cubic Y3Ag3Sb4 [#220] by ML-r2SCAN meta-GGA → static εr 35